PbO(100) [Pbcm]/InSb(110) [F-43m] junction; ML-r²SCAN+rVV10 with HSE06 band edges; valence band offset Ev(PbO) − Ev(InSb) -1.1 eV
MgAl2C2(0001) [P-3m1]/ZnSe(100) [F-43m] junction; ML-r²SCAN+rVV10 with HSE06 band edges; valence band offset Ev(MgAl2C2) − Ev(ZnSe) 0.9 eV
Ba2OTe(001) [P4/nmm]/KCl(100) [Fm-3m] junction; ML-r²SCAN+rVV10 with HSE06 band edges; valence band offset Ev(Ba2OTe) − Ev(KCl) 3.1 eV
AlNbO4(001) [C2/m]/PbSe(100) [Fm-3m] junction; ML-r²SCAN+rVV10 with HSE06 band edges; valence band offset Ev(AlNbO4) − Ev(PbSe) -3.8 eV
Ar(100) [Fm-3m]/Ag2SO4(011) [Fddd] junction; ML-r²SCAN+rVV10 with HSE06 band edges; valence band offset Ev(Ar) − Ev(Ag2SO4) -4.6 eV
TiPtSn(110) [F-43m]/AlP(110) [F-43m] junction; ML-r²SCAN+rVV10 with HSE06 band edges; valence band offset Ev(TiPtSn) − Ev(AlP) 1.2 eV
NaF(100) [Fm-3m]/SiC(110) [F-43m] junction; ML-r²SCAN+rVV10 with HSE06 band edges; valence band offset Ev(NaF) − Ev(SiC) -5.0 eV
Sr2PdO3(001) [Immm]/PoO2(110) [Fm-3m] junction; ML-r²SCAN+rVV10 with HSE06 band edges; valence band offset Ev(Sr2PdO3) − Ev(PoO2) 0.8 eV
InBO3(10-11) [R-3c]/SnO2(100) [P42/mnm] junction; ML-r²SCAN+rVV10 with HSE06 band edges; valence band offset Ev(InBO3) − Ev(SnO2) 0.4 eV
R-3m Sb2Te3(0001) on Pnma GdGaO3(100); ML-r²SCAN+rVV10 with HSE06 band edges (remark: 4f levels left out); valence band offset Ev(Sb2Te3) − Ev(GdGaO3) 2.9 eV
NaF(100) [Fm-3m]/AgLaOS(001) [P4/nmm] junction; ML-r²SCAN+rVV10 with HSE06 band edges; valence band offset Ev(NaF) − Ev(AgLaOS) -4.5 eV
ScPO4(110) [I41/amd]/MgCl2(0001) [P-3m1] junction; ML-r²SCAN+rVV10 with HSE06 band edges; valence band offset Ev(ScPO4) − Ev(MgCl2) -0.4 eV
R-3 ZnPdF6(0001) on P21/c La2SiO5(100); ML-r²SCAN+rVV10 with HSE06 band edges; valence band offset Ev(ZnPdF6) − Ev(La2SiO5) -2.4 eV
AgGaSe2(110) [I-42d]/Cu2HgSiSe4(010) [Pmn21] junction; ML-r²SCAN+rVV10 with HSE06 band edges; valence band offset Ev(AgGaSe2) − Ev(Cu2HgSiSe4) -0.1 eV
BaSe3(100) [P-421m]/ZrO2(111) [Fm-3m] junction; ML-r²SCAN+rVV10 with HSE06 band edges; valence band offset Ev(BaSe3) − Ev(ZrO2) 2.1 eV
Pnnm CaBr2(110) on Fm-3m PbTe(110), fit 2; ML-r²SCAN+rVV10 with HSE06 band edges; valence band offset Ev(CaBr2) − Ev(PbTe) -2.7 eV
PbSe(110) [Fm-3m]/CdS(110) [F-43m] junction; ML-r²SCAN+rVV10 with HSE06 band edges; valence band offset Ev(PbSe) − Ev(CdS) 1.4 eV
Pnma P2O5(100) on F-43m Li2AgSb(100); ML-r²SCAN+rVV10 with HSE06 band edges; valence band offset Ev(P2O5) − Ev(Li2AgSb) -7.2 eV
CaS(100) [Fm-3m]/Ba2PdF6(100) [Cmce] junction; ML-r²SCAN+rVV10 with HSE06 band edges; valence band offset Ev(CaS) − Ev(Ba2PdF6) 2.2 eV
P63/mmc LiO(11-20) on Ia-3d Y3Al5O12(110); ML-r²SCAN+rVV10 with HSE06 band edges; valence band offset Ev(LiO) − Ev(Y3Al5O12) 0.5 eV
AgAlSe2(101) [I-42d]/GaAs(110) [F-43m] junction; ML-r²SCAN+rVV10 with HSE06 band edges; valence band offset Ev(AgAlSe2) − Ev(GaAs) -0.9 eV
LiI(110) [Fm-3m]/ScVO4(101) [I41/amd] junction; ML-r²SCAN+rVV10 with HSE06 band edges; valence band offset Ev(LiI) − Ev(ScVO4) 2.4 eV
K2O(110) [Fm-3m]/YF3(010) [Pnma] junction; ML-r²SCAN+rVV10 with HSE06 band edges; valence band offset Ev(K2O) − Ev(YF3) 5.2 eV
MgAl2O4(100) [Fd-3m]/HgCdO2(11-1) [C2/m] junction; ML-r²SCAN+rVV10 with HSE06 band edges; valence band offset Ev(MgAl2O4) − Ev(HgCdO2) -1.4 eV
LaCrO3(100) [Pnma]/ZnO(11-20) [P63mc] junction, coincidence cell 3; ML-r²SCAN+rVV10 with HSE06 band edges; valence band offset Ev(LaCrO3) − Ev(ZnO) 0.4 eV
Fm-3m NaCl(110) on F-43m ZnTe(110); ML-r²SCAN+rVV10 with HSE06 band edges; valence band offset Ev(NaCl) − Ev(ZnTe) -3.6 eV
NaH(100) [Fm-3m]/AlF3(01-12) [R-3c] junction; ML-r²SCAN+rVV10 with HSE06 band edges; valence band offset Ev(NaH) − Ev(AlF3) 7.0 eV
InP(110) [F-43m]/Sm2O2Te(101) [I4/mmm] junction, coincidence cell 3; ML-r²SCAN+rVV10 with HSE06 band edges (remark: 4f levels left out); valence band offset Ev(InP) − Ev(Sm2O2Te) -0.5 eV
HfO2(10-1) [P21/c]/MnF2(100) [P42/mnm] junction; ML-r²SCAN+rVV10 with HSE06 band edges; valence band offset Ev(HfO2) − Ev(MnF2) -0.6 eV
Ag3PSe4(010) [Pmn21]/ZrS3(001) [P21/m] junction; ML-r²SCAN+rVV10 with HSE06 band edges; valence band offset Ev(Ag3PSe4) − Ev(ZrS3) 1.0 eV
MgCl2(0001) [P-3m1]/CaF2(111) [Fm-3m] junction; ML-r²SCAN+rVV10 with HSE06 band edges; valence band offset Ev(MgCl2) − Ev(CaF2) 0.6 eV
BN(111)B [F-43m]/Mg3Sb2(10-11) [P-3m1] junction; ML-r²SCAN+rVV10 with HSE06 band edges; valence band offset Ev(BN) − Ev(Mg3Sb2) -2.0 eV